MgCd2P2 (P3m1); ML-r²SCAN+rVV10; conduction-band effective mass: 0.150 m0
film of amorphous Er<sub>0.7</sub>Ba<sub>0.3</sub>O<sub>0.98</sub>N<sub>0.25</sub> on 4H-SiC; ML-r²SCAN with hybrid band edges (remark: a learned potential made the glass; this method failed a lab check; 4f levels left out); conduction band discontinuity (Er<sub>0.7</sub>Ba<sub>0.3</sub>O<sub>0.98</sub>N<sub>0.25</sub> relative to 4H-SiC): -0.20 eV
film of amorphous Ga<sub>2</sub>Zr<sub>2</sub>O<sub>7</sub> on 4H-SiC; ML-r²SCAN with hybrid band edges (remark: a learned potential made the glass; this method failed a lab check); conduction band discontinuity (Ga<sub>2</sub>Zr<sub>2</sub>O<sub>7</sub> relative to 4H-SiC): 0.22 eV
BaLi8Ca3Sn4Te16 (I-4m2); ML-r²SCAN+rVV10; bulk modulus B: 26.6 GPa
orthorhombic K<sub>3</sub>EuSi<sub>3</sub>O<sub>8</sub>(OH)<sub>2</sub> (No. 62); ML-DFT-HSE06; predicted energy gap: 3.77 eV
orthorhombic BaPSi<sub>2</sub>C<sub>7</sub> (No. 63); ML-DFT-HSE06; predicted energy gap: 0.00 eV
Lu6Pb3N2 (I4/mmm), (001) surface; ML-DFT-r2SCAN; work function: 3.69 eV
HfMgZr3Al4Co2 (P4/mmm); ML-DFT-r2SCAN; shear modulus: 68 GPa
Sn<sub>4</sub>As<sub>3</sub> on a CdTe(001) substrate; ML-DFT-r2SCAN; interfacial energy γ: 0.42 J m-2
In<sub>0.875</sub>Ga<sub>0.125</sub>P–In<sub>0.125</sub>Al<sub>0.4375</sub>Ga<sub>0.4375</sub>As heterointerface, coherently strained to (001)-oriented InP; ML-HSE06 with spin–orbit coupling (remark: this method failed a lab check); ΔE<sub>v</sub> (In<sub>0.875</sub>Ga<sub>0.125</sub>P relative to In<sub>0.125</sub>Al<sub>0.4375</sub>Ga<sub>0.4375</sub>As): -0.31 eV
(110)-oriented tetragonal aluminum monoselenide surface (No. 139); ML-r²SCAN+rVV10; valence band maximum below the vacuum level: 4.80 eV
(0001)-oriented trigonal Ta<sub>2</sub>Ti<sub>4</sub>CdSi<sub>2</sub>B<sub>6</sub> surface (No. 143); ML-DFT-r2SCAN; surface formation energy: 1.29 J m-2
(10-12)-oriented hexagonal B<sub>6</sub>O<sub>3</sub>N<sub>4</sub> surface (No. 189); ML-DFT-r2SCAN; surface formation energy: 1.86 J m-2
monoclinic Ba<sub>3</sub>SnSb<sub>3</sub>F<sub>17</sub> (No. 12); ML-r²SCAN+rVV10; hole effective mass: 7.8 m0
amorphous Al<sub>2</sub>O<sub>3</sub>–LuTi interface, with 7 O/nm² at the interface; ML-DFT-r2SCAN (remark: a learned potential made the glass; this method failed a lab check); metal gate effective work function: 3.13 eV
SrAg2GeTe2Se2 (P2/m); ML-DFT-r2SCAN; shear modulus: 13.1 GPa
cubic NbTi<sub>15</sub>O<sub>16</sub> (No. 229); ML-DFT-r2SCAN; shear modulus: 128 GPa
amorphous Co<sub>92</sub>H<sub>8</sub> (density 2.375 g/cm³); ML-r²SCAN+rVV10 (remark: a learned potential made the glass); per-atom formation energy: 0.25 eV atom⁻¹
trigonal As<sub>4</sub>Se<sub>3</sub>S<sub>3</sub> (No. 157); ML-r²SCAN and r²SCAN+rVV10; electronic part of the relative permittivity (ε<sub>el</sub>): 18.6
rhombohedral Co<sub>3</sub>RuPd<sub>2</sub> (No. 160); ML-DFT-r2SCAN; shear modulus: 82 GPa
ScTaB4 (P6/mmm), (10-11) surface; ML-DFT-PBEsol; surface formation energy: 3.26 J m-2
orthorhombic C<sub>4</sub>H<sub>7</sub>O<sub>2</sub>N (No. 60), N<sub>O</sub> center; ML-r²SCAN with HSE06 band edges (remark: further charges may be stable); (0/-1) thermodynamic transition level above the valence band edge: 2.95 eV
BaO<sub>2</sub>(001)/trigonal Si<sub>3</sub>N<sub>4</sub>(10-10) junction; ML-r²SCAN+rVV10 with HSE06 band edges; ΔE<sub>v</sub> (BaO<sub>2</sub> relative to Si<sub>3</sub>N<sub>4</sub>): -0.24 eV
amorphous Ca71Ti15Mo6W8; ML-DFT-r2SCAN (remark: a learned potential made the glass); mass density: 2.53 g/cm^3
amorphous Ge<sub>33</sub>Se<sub>35</sub>Si<sub>12</sub>Te<sub>20</sub>; an ML model of a learned potential; mass density: 4.44 g/cm^3
(110)-oriented monoclinic C<sub>4</sub>H<sub>2</sub>O<sub>4</sub>Pb surface (No. 14), from the bulk band edges; ML-r²SCAN+rVV10; valence band maximum below the vacuum level: 6.30 eV
orthorhombic Hf<sub>3</sub>ZrSi<sub>2</sub> (No. 42); ML-DFT-r2SCAN; direction-averaged coefficient of linear thermal expansion (CLTE) at 300 K: 7.1 ppm/K
hexagonal indium monoselenide (No. 194), V<sub>In</sub> center, in the growth regime where the defect forms most readily; ML-r²SCAN+rVV10 with HSE06 band edges (remark: further charges may be stable); defect formation energy E^f for a mid-gap Fermi level: 1.96 eV
(001)-oriented monoclinic CdCuWSe<sub>2</sub>S<sub>2</sub> surface (No. 11); an ML model of the study of adsorption in HSE06 (starting from r²SCAN's structures); adsorption energy E<sub>ads</sub> of CO calculated with the HSE06 hybrid functional: -0.17 eV
Ti(0001) on a BeO(11−20) substrate; ML-r²SCAN+rVV10 with HSE06 band edges; n-type SBH: 4.50 eV
K2LiHgCl5 (Cmc21); ML-r²SCAN+rVV10; predicted energy gap: 2.94 eV
P4/nmm TmOI(001) on Pnma LaYO3(100); ML-r²SCAN+rVV10 with HSE06 band edges (remark: 4f levels left out); ΔE<sub>v</sub> (TmOI relative to LaYO<sub>3</sub>): -0.39 eV